# Predictions of a model fitted to DFT for possibly hypothetical materials

When the Si0.28125Ge0.71875–In0.0625Al0.9375As0.9375P0.0625 heterointerface (substrate: Si0.5Ge0.5(001)) is calculated with ML-HSE06+SOC (remark: this method failed a lab check), the hole barrier from the first layer into the second is 0.85 eV. We ran ML-HSE06+SOC on the In0.6875Al0.3125As0.6875P0.3125–Al0.5Ga0.5As0.125Sb0.875 heterointerface (substrate: InP(001)) (remark: this method failed a lab check) and found that its hole barrier from the first layer into the second is -0.83 eV. We ran ML-HSE06+SOC on the InAs0.0625P0.9375–InAs heterointerface (substrate: GaSb(001)) (remark: this method failed a lab check) and found that its hole barrier from the first layer into the second is -0.21 eV. When GaSb/MgS0.3125Se0.6875 on InP(110) is calculated with ML-HSE06+SOC (remark: this method failed a lab check), the hole barrier from the first layer into the second is 2.54 eV. When the In0.875Al0.125As–AlAs heterointerface (substrate: AlP(001)) is calculated with ML-HSE06+SOC (remark: this method failed a lab check), the hole barrier from the first layer into the second is 0.82 eV. When In0.1875Al0.375Ga0.4375As/Al0.125Ga0.875As0.9375Sb0.0625 on GaAs(001) is calculated with ML-HSE06+SOC (remark: this method failed a lab check), the hole barrier from the first layer into the second is -0.18 eV. When the In0.875Ga0.125As–In0.5Al0.4375Ga0.0625As heterointerface (substrate: InP(001)) is calculated with ML-HSE06+SOC (remark: this method failed a lab check), the hole barrier from the first layer into the second is 0.34 eV. We ran ML-HSE06+SOC on In0.9375Ga0.0625As/In0.625Ga0.375As0.6875Sb0.3125 on GaSb(001) (remark: this method failed a lab check) and found that its hole barrier from the first layer into the second is -0.26 eV. When ZnSe/GaAs0.5625P0.4375 on GaAs(001) is calculated with ML-HSE06+SOC (remark: this method failed a lab check), the hole barrier from the first layer into the second is -0.76 eV. We ran ML-HSE06+SOC on the GaSb–Al0.9375Ga0.0625As0.0625Sb0.9375 heterointerface (substrate: Zn0.375Cd0.625Se(001)) (remark: this method failed a lab check) and found that its hole barrier from the first layer into the second is 0.47 eV. When In0.9375Al0.0625As0.875Sb0.125/AlSb on GaSb(001) is calculated with ML-HSE06+SOC (remark: this method failed a lab check), the hole barrier from the first layer into the second is -0.10 eV. When the Zn0.4375Cd0.5625S–AlAs heterointerface (substrate: InP(001)) is calculated with ML-HSE06+SOC (remark: this method failed a lab check), the hole barrier from the first layer into the second is -1.00 eV. When In0.1875Al0.125Ga0.6875N/In0.0625Ga0.9375N on AlN(0001) is calculated with ML-HSE06+SOC (remark: this method failed a lab check), the hole barrier from the first layer into the second is 0.07 eV. We ran ML-HSE06+SOC on Al0.8125Ga0.1875As/Ge on Ge(001) (remark: this method failed a lab check) and found that its hole barrier from the first layer into the second is -1.09 eV. We ran ML-HSE06+SOC on the InSb–Al0.625Ga0.375As0.6875Sb0.3125 heterointerface (substrate: InAs(001)) (remark: this method failed a lab check) and found that its hole barrier from the first layer into the second is 0.74 eV. We ran ML-HSE06+SOC on the AlAs0.375Sb0.625–In0.25Al0.125Ga0.625As0.5Sb0.5 heterointerface (substrate: In0.75Al0.25As(001)) (remark: this method failed a lab check) and found that its hole barrier from the first layer into the second is -0.32 eV. When the In0.375Al0.1875Ga0.4375As–AlAs0.5Sb0.5 heterointerface (substrate: GaP(001)) is calculated with ML-HSE06+SOC (remark: this method failed a lab check), the hole barrier from the first layer into the second is -0.19 eV. We ran ML-HSE06+SOC on Hg0.3125Zn0.6875S0.1875Se0.8125/Al0.9375Ga0.0625As on InP(001) (remark: this method failed a lab check) and found that its hole barrier from the first layer into the second is -0.30 eV. We ran ML-HSE06+SOC on the GaAs–GaAs0.375P0.625 heterointerface (substrate: Al0.25Ga0.75P(110)) (remark: this method failed a lab check) and found that its hole barrier from the first layer into the second is 0.46 eV. We ran ML-HSE06+SOC on the In0.875Ga0.125As–GaAs0.0625Sb0.9375 heterointerface (substrate: InP(001)) (remark: this method failed a lab check) and found that its hole barrier from the first layer into the second is -0.68 eV. When the Ge–Al0.5Ga0.5P heterointerface (substrate: Si0.34375Ge0.625Sn0.03125(001)) is calculated with ML-HSE06+SOC (remark: this method failed a lab check), the hole barrier from the first layer into the second is 1.20 eV. We ran ML-HSE06+SOC on the Zn0.125Cd0.875Se0.625Te0.375–Cd0.125Mg0.875Te heterointerface (substrate: Zn0.125Cd0.875Te(001)) (remark: this method failed a lab check) and found that its hole barrier from the first layer into the second is 0.37 eV. We ran ML-HSE06+SOC on the In0.8125Ga0.1875As0.6875P0.3125–AlAs heterointerface (substrate: In0.25Al0.75As(001)) (remark: this method failed a lab check) and found that its hole barrier from the first layer into the second is 0.50 eV. We ran ML-HSE06+SOC on the In0.0625Ga0.9375P–AlAs0.875P0.125 heterointerface (substrate: In0.4375Ga0.5625P(001)) (remark: this method failed a lab check) and found that its hole barrier from the first layer into the second is 0.29 eV.